compound; functional; unrelaxed work of separation [J/m²]
monolayer BiOCl on Au(100); ML-r2SCAN+rVV10; 0.40
monolayer Sb2Te3 on Pt3Sn(111); ML-r2SCAN+rVV10; 1.30